Estimates from a network trained on simulations (not first-principles results):

Crystal & Theory & Unrelaxed work of adhesion [J m-2] \\
\hline
monolayer phosphorene contacted by Mo (110) & ML-r2SCAN+rVV10 & 4.83 \\
monolayer BiOBr on Ti2CCl2 & ML-r2SCAN+rVV10 & 0.23 \\